Machine-learning estimates, not calculations

Formula  Space group  Case  Theory  Binding energy (positive if they attract) (between neutral defects) [eV]
4H-carborundum  -  Ba<sub>Si</sub>-Be<sub>i</sub> complex  ML-HSE06  4.29
monoclinic HfO2  P21/c  interstitial N next to interstitial N  surrogate HSE06  1.87